Estimated by a model fitted to DFT

Compound; Symmetry; System; Method; Remark; Result
diamond-cubic germanium; -; complex formed by the lithium interstitial and a substitutional tellurium dopant; surrogate HSE06; -; E_bind ((Te_Ge–Li_i)^{+1} formed from Te_Ge^{+2} + Li_i^{+1} + 2 e⁻, positive = bound) 0.06 eV
α-SnO; P4/nmm; Na on Sn's site next to Te on O's site; ML-estimated HSE06; shallow levels aren't counted; (+1/0) defect level above the top of the valence band 0.31 eV
β-Ga2O3; C2/m; Mo on Ga's site next to Zn on Ga's site; ML-predicted HSE06; -; E_bind ((Mo_Ga–Zn_Ga)^{0} formed from Mo_Ga^{+1} + Zn_Ga^{-1}, positive = bound) 0.51 eV
cubic diamond (carbon); -; complex formed by a substitutional chlorine dopant and a substitutional beryllium dopant; surrogate HSE06; -; E_bind (neutral defects, positive = bound) 8.24 eV